{"compound": "Ge₃Ru₄Ti(001) surface", "space_group": "No. 6", "method": "ML-RPBE", "RPBE Ead(OH) [eV]": -0.3}
{"compound": "NaRb₂SbSe₄(001) surface", "space_group": "No. 121", "method": "ML-r2SCAN meta-GGA", "H₂O adsorption energy (r2SCAN) [eV]": -0.7}
{"compound": "amorphous Ga15Sn5Se80", "method": "ML-r2SCAN+rVV10", "remark": "a learned potential made the glass", "ρ [g/cm3]": 4.5}
{"compound": "Al₄AuCa₂Cu₂Pd₂Sr₄", "space_group": "No. 36", "method": "ML-r2SCAN meta-GGA", "predicted VBM–CBM gap [eV]": 0.0}
{"compound": "In₂Se₂Te", "space_group": "No. 109", "system": "substitutional Mg on the In site", "method": "ML-DD-RSH-CAM", "remark": "further charges may be stable", "(1+/0) level relative to the valence band maximum [eV]": 0.4}
{"compound": "Al0.9375Ga0.0625As0.375Sb0.625/In0.5Al0.5As0.4375Sb0.5625 on In0.25Al0.75Sb(001)", "method": "ML-HSE06 + spin-orbit coupling", "remark": "this method failed a lab check", "valence band offset Ev(first layer) − Ev(second layer) [eV]": 0.0}
{"compound": "ClHgO", "space_group": "No. 12", "method": "ML-r2SCAN+rVV10", "effective mass of electrons [m_e]": 0.6}
{"compound": "BaCrLa₂O₅", "space_group": "No. 33", "method": "ML-HSE06 hybrid DFT", "high-frequency dielectric constant ε∞": 4.5}
{"compound": "Mg5Se4S", "space_group": "Immm", "system": "Li on Mg's site", "method": "ML-HSE06 hybrid DFT", "remark": "further charges may be stable", "(1+/0) level relative to the valence band maximum [eV]": 0.0}
{"compound": "AgBaFTe", "space_group": "No. 129", "system": "substitutional La on the Ba site, defect formation energy minimized over growth conditions", "method": "ML-r2SCAN+rVV10 with HSE06 band edges", "remark": "further charges may be stable", "E_form (EF at midgap) [eV]": 0.8}
{"compound": "La2Pd2O5", "space_group": "P42/m", "system": "Hf on La's site", "method": "ML-HSE06 hybrid DFT", "remark": "further charges may be stable", "(1+/0) level relative to the valence band maximum [eV]": 2.3}
{"compound": "AgAlSTe", "space_group": "No. 9", "method": "ML-r2SCAN meta-GGA", "optical dielectric constant calculated with r2SCAN": 6.5}
{"compound": "Co3Ga2", "space_group": "P63/mmc", "system": "Ga and Co on each other's sites, charge: 0", "method": "ML-r2SCAN meta-GGA", "formation energy of a close antisite pair [eV]": 0.8}
{"compound": "junction between In₀.₅Ga₀.₅As and GaAs₀.₆₂₅Sb₀.₃₇₅ on InP(001)", "method": "ML-HSE06 + spin-orbit coupling", "remark": "this method failed a lab check", "conduction band offset Ec(second layer) − Ec(first layer) [eV]": 0.3}
{"compound": "CuBe3BS5", "space_group": "C2221", "system": "at 300 K", "method": "ML-r2SCAN meta-GGA", "isotopically pure lattice thermal conductivity [W m⁻¹ K⁻¹]": 17}
{"compound": "N₄OY₅", "space_group": "No. 71", "system": "neutral O-site vacancy, in the oxygen-rich limit", "method": "ML-r2SCAN meta-GGA", "energy of formation [eV]": 6.5}